* Pnma SnSe (100)/R-3m CdCN2 (01-12) interface: ML-r2SCAN+rVV10 with HSE06 band edges band offset VBM(SnSe) − VBM(CdCN2) 0.92 eV
* R-3 CaMgC2O6 (10-14)/P42/mnm TiO2 (110) interface: ML-r2SCAN+rVV10 with HSE06 band edges band offset VBM(CaMgC2O6) − VBM(TiO2) -0.69 eV
* R-3c InF3 (01-12)/F-43m BAs (111)A interface, coincidence cell 2: ML-r2SCAN+rVV10 with HSE06 band edges band offset VBM(InF3) − VBM(BAs) -5.36 eV
* Fm-3m NaBr(100) on C2/c SrGeO3(10-1): ML-r2SCAN+rVV10 with HSE06 band edges band offset VBM(NaBr) − VBM(SrGeO3) 0.88 eV
* Fm-3m Rb2SnCl6 (100)/R3m GeTe (11-20) interface: ML-r2SCAN+rVV10 with HSE06 band edges band offset VBM(Rb2SnCl6) − VBM(GeTe) -2.45 eV
* P42/mnm TiO2(110) on I-42d CuInS2(101): ML-r2SCAN+rVV10 with HSE06 band edges band offset VBM(TiO2) − VBM(CuInS2) -2.33 eV
* Pm-3m SrTiO3 (100)/Pm-3m KMgH3 (100) interface: ML-r2SCAN+rVV10 with HSE06 band edges band offset VBM(SrTiO3) − VBM(KMgH3) -1.20 eV
* Pca21 HfO2 (100)/I-42d CuPN2 (100) interface: ML-r2SCAN+rVV10 with HSE06 band edges band offset VBM(HfO2) − VBM(CuPN2) -2.37 eV
* I-42d CuGaTe2 (110)/R-3m NaHoS2 (10-11) interface: ML-r2SCAN+rVV10 with HSE06 band edges (remark: 4f levels left out) band offset VBM(CuGaTe2) − VBM(NaHoS2) 1.71 eV
* I-42d CdSiAs2 (110)/F-43m GaN (110) interface: ML-r2SCAN+rVV10 with HSE06 band edges band offset VBM(CdSiAs2) − VBM(GaN) 1.61 eV
* P4/nmm PrOBr(001) on I41/amd BaCu2O2(112): ML-r2SCAN+rVV10 with HSE06 band edges (remark: 4f levels left out) band offset VBM(PrOBr) − VBM(BaCu2O2) -2.74 eV
* P63mc ZnO (10-10)/F-43m ScNiSb (100) interface: ML-r2SCAN+rVV10 with HSE06 band edges band offset VBM(ZnO) − VBM(ScNiSb) -2.63 eV
* Fm-3m CsH (100)/Pna21 ZnGeN2 (010) interface: ML-r2SCAN+rVV10 with HSE06 band edges band offset VBM(CsH) − VBM(ZnGeN2) 0.03 eV
* P42/mnm TiO2 (100)/I-42d CuGaSe2 (101) interface: ML-r2SCAN+rVV10 with HSE06 band edges band offset VBM(TiO2) − VBM(CuGaSe2) -2.56 eV
* I41/amd SrCu2O2(100) on Fd-3m Ge(111): ML-r2SCAN+rVV10 with HSE06 band edges band offset VBM(SrCu2O2) − VBM(Ge) -1.41 eV
* P63mc AlN (10-10)/F-43m BN (100) interface: ML-r2SCAN+rVV10 with HSE06 band edges band offset VBM(AlN) − VBM(BN) -0.85 eV
* Fm-3m Na2O(111) on R-3m NaTmS2(0001): ML-r2SCAN+rVV10 with HSE06 band edges (remark: 4f levels left out) band offset VBM(Na2O) − VBM(NaTmS2) 0.31 eV
* Pnma SnSe (100)/Pnma YPbS2 (100) interface: ML-r2SCAN+rVV10 with HSE06 band edges band offset VBM(SnSe) − VBM(YPbS2) 0.31 eV
* P63/mmc MoS2 (0001)/I41/amd TbVO4 (100) interface: ML-r2SCAN+rVV10 with HSE06 band edges (remark: 4f levels left out) band offset VBM(MoS2) − VBM(TbVO4) 2.83 eV
* P42/mnm GeO2 (100)/Pm-3m BaSnO3 (100) interface, coincidence cell 3: ML-r2SCAN+rVV10 with HSE06 band edges band offset VBM(GeO2) − VBM(BaSnO3) -0.49 eV
* F-43m CdS (110)/Cmcm InVO4 (001) interface: ML-r2SCAN+rVV10 with HSE06 band edges band offset VBM(CdS) − VBM(InVO4) 1.31 eV
* Fm-3m KF (100)/Pbam Bi2Al4O9 (100) interface: ML-r2SCAN+rVV10 with HSE06 band edges band offset VBM(KF) − VBM(Bi2Al4O9) -2.51 eV
* Fm-3m NiO(100) on R-3m CuRhO2(10-14), fit 2: ML-r2SCAN+rVV10 with HSE06 band edges band offset VBM(NiO) − VBM(CuRhO2) -0.73 eV
* F-43m BeSe(111)A on R-3m GeSb2Te4(0001): ML-r2SCAN+rVV10 with HSE06 band edges band offset VBM(BeSe) − VBM(GeSb2Te4) -0.39 eV
* I-42d AgInTe2(001) on I-42d CuGaS2(101): ML-r2SCAN+rVV10 with HSE06 band edges band offset VBM(AgInTe2) − VBM(CuGaS2) 0.50 eV
* P-3m1 BaMg2Sb2 (10-11)/Ibam SiS2 (010) interface: ML-r2SCAN+rVV10 with HSE06 band edges band offset VBM(BaMg2Sb2) − VBM(SiS2) 3.39 eV
* Cmce LaOS (201)/C2/m Lu2Si2O7 (110) interface: ML-r2SCAN+rVV10 with HSE06 band edges band offset VBM(LaOS) − VBM(Lu2Si2O7) 3.08 eV
* P-3m1 La2O3 (0001)/Fd-3m Ge (100) interface: ML-r2SCAN+rVV10 with HSE06 band edges band offset VBM(La2O3) − VBM(Ge) -3.32 eV
* R-3m B6O(10-11) on Fd-3m Si(110), fit 4: ML-r2SCAN+rVV10 with HSE06 band edges band offset VBM(B6O) − VBM(Si) -1.05 eV
* Pm-3m KMgF3(100) on Pnma GdScO3(100): ML-r2SCAN+rVV10 with HSE06 band edges (remark: 4f levels left out) band offset VBM(KMgF3) − VBM(GdScO3) -3.35 eV
* Fm-3m LiF (100)/Fm-3m Na2Se (111) interface: ML-r2SCAN+rVV10 with HSE06 band edges band offset VBM(LiF) − VBM(Na2Se) -5.09 eV
* P63/m Ba4Ta2O9 (0001)/Fd-3m Si (100) interface, coincidence cell 4: ML-r2SCAN+rVV10 with HSE06 band edges band offset VBM(Ba4Ta2O9) − VBM(Si) -2.04 eV